Surrogate-model predictions

CsCl-type YbPd(111) covered by orthorhombic CrB(111)
functional: estimated r2SCAN+rVV10
work of separation: 2.9 J/m²

monoclinic MgWO4(010) covered by fcc Au(111)
functional: estimated r2SCAN+rVV10
remark: this method failed a lab check: work of separation
work of separation: 0.5 J/m²

orthorhombic KAuO2(011) covered by orthorhombic MoP2(010)
functional: estimated r2SCAN+rVV10
remark: this method failed a lab check: work of separation
work of separation: 0.6 J/m²

cubic CsH(110) covered by tetragonal Hf5Te4(110)
functional: estimated r2SCAN+rVV10
remark: this method failed a lab check: work of separation
work of separation: 0.7 J/m²

tetragonal Mn2Au(110) covered by monoclinic NbAs2(001)
functional: estimated r2SCAN+rVV10
work of separation: 2.7 J/m²

Pa-3 ZnSe2(100) on I4/mmm Rb2CaH4(001)
functional: estimated r2SCAN+rVV10
work of separation: 0.3 J/m²

orthorhombic CaH2(011) covered by hexagonal YGa2(10-11)
functional: estimated r2SCAN+rVV10
remark: this method failed a lab check: work of separation
work of separation: 1.3 J/m²

Cmmm Ta5B6(010) on I4/mmm Dy2O2Te(103)
functional: estimated r2SCAN+rVV10
remark: this method failed a lab check: work of separation
work of separation: 1.6 J/m²